BaEuHfZrO6 (F-43m) / ML-HSE06 hybrid DFT / average volume per atom: 14 Å³ per atom
Rb2FrSbF6 (R3, No. 146) / ML-r2SCAN with spin–orbit coupling / conduction-electron spin splitting: 16 meV